Note: every value here is a machine-learned estimate of the named method's result; none was calculated or measured. Some random noise has been added.

The ML-HSE result for the binding energy (positive if they attract) (between neutral defects) of the Ru_i–Zr_Hf pair in o-hafnia (Pca2_1, #29) is 0.71 eV.
The ML-r²SCAN result for the segregation energy (dopant energy at the best interface site minus that inside the semiconductor) of an extra Cr atom between lattice sites at an interface site in the yttrium monotelluride/silicon(111) stack (remark: an idealized interface) is -0.75 eV.
Entry for a complex of sodium at an interstitial site and a substitutional chromium impurity at the titanium site in rutile (titanium(IV) oxide): ML-HSE pair binding energy for neutral pair from neutral constituents (positive = bound) = 2.86 eV.
The impurity-modified work of separation obtained with ML-r²SCAN+rVV10 for an interface holding a sheet density of 1.0e15 Cr atoms per cm² between tin(100) and zinc oxide (10-10) (remark: this method failed a lab check: a work of adhesion's change between two substrates) is about 2.3 J m-2.
The short answer is that the ML-r²SCAN relaxed work of adhesion for molybdenum(110) bonded to lanthanum scandate (001) with H at a dose of 9.7e14 cm^-2 in between (remark: not checked against measurements) is about 1.00 J m-2.
In ML-HSE, the pair binding energy for neutral pair from neutral constituents (positive if bound) associated with a pair made of a sulfur dopant on an arsenic site and a selenium dopant on an arsenic site (SAs–SeAs) in zincblende AlAs is 0.5 eV.
Turning to one Fe atom in an interstitial position at the boundary between germanium(111) and a film of trimolybdenum silicide (remark: an idealized interface), the ML-r²SCAN segregation energy (best interface site versus semiconductor bulk, negative values favour pile-up) amounts to -3.3 eV.
